Rough figures, taken from calculations and perturbed at random

approximate DFT-HSE06 run on corundum (Al2O3), hafnium-hydrogen pair (Hf_Al–H_i) finished: (-/2-) charge transition level above the VBM = 7.68 eV
approximate DFT-HSE06 run on 4H-SiC (#186), carbon-nitrogen pair (C_Si–N_i) (remark: C_Si–N_i(0) can rearrange into a lower defect; C_Si–N_i(-1) can rearrange into a lower defect; C_Si–N_i can rearrange into a lower defect) finished: (0/-) charge transition level above the VBM = 2.41 eV
approximate DFT-HSE06 run on ferroelectric orthorhombic HfO2, silicon-vacancy pair (SiHf–VO) finished: (2-/3-) charge transition level above the VBM = 5.1 eV